amorphous SiO2/HfO2 with a mixed-oxide dipole layer (50% Ti, 50% Y); ML-r²SCAN (remark: a learned potential made the glass; this method failed a lab check; the HfO2 is largely crystalline); threshold shift -0.182 V